Cu2ZnF6 [C2/c] by ML-r2SCAN+U -> splitting between the lowest CB and the next like-spin CB 0.02 eV
CsRbLi₄Sb₂ [Pmm2, no. 25] by ML-r2SCAN+rVV10 -> electron mass parallel to the c-axis 0.280 m0
Be$_{2}$VC$_{2}$ [P$\bar{3}$m1] by ML-r2SCAN meta-GGA -> energetic preference for ferromagnetism over the lowest-lying alternative ordering -4 meV per magnetic atom
ZnMn$_{4}$MgC$_{2}$ [P4/m] by ML-r2SCAN meta-GGA -> universal anisotropy 0.171
MgTi4(AsO4)6 [R-3] by ML-r2SCAN meta-GGA -> c-axis hole effective mass 10.0 m0
Ba3(SH)4S [P-3m1] by ML-r2SCAN+rVV10 -> D$_{calc}$ 3.29 g cm⁻³
Ca$_{2}$SrP$_{2}$ [P$\bar{3}$m1] by ML-r2SCAN+rVV10 -> elastic modulus (E) 66 GPa
BiLa$_{9}$Se$_{3}$S$_{12}$ [Pnma] by an ML model of an independent-particle absorption spectrum (r2SCAN, shifted to HSE06's gap) -> n(589 nm) 2.98
MnCr2O2(PO4)2 [P1] by ML-r2SCAN+U -> Debye sound velocity v$_{D}$ 4.48 km/s
PoCu$_{2}$Sb$_{2}$ [P4/nmm] by ML-r2SCAN+rVV10 -> average imaginary part of the interband relative permittivity (800–2500 nm) 42.3
Ca2Au3Sr4Sb [P-4m2] by ML-r2SCAN meta-GGA -> hyperbolic bandwidth 0.000 eV
Mn6Zn5In [P2/m] by ML-r2SCAN meta-GGA -> second-order elastic constant C$_{11}$ 152 GPa